# Properties predicted by machine learning

ML-r2SCAN run on Cd2(PO4)(OH) in P21/c, at 300 K finished: lattice thermal conductivity of a polycrystal with 100 nm grains = 1.40 W/m-K